Estimated by a model fitted to DFT

Formula  Symmetry  System  Method  Remark  (+1/0) donor level above the valence band [eV]
zinc-blende InP  F-43m  Ga on P's site next to O on P's site  ML-estimated HSE06 hybrid DFT  shallow levels aren't counted  0.58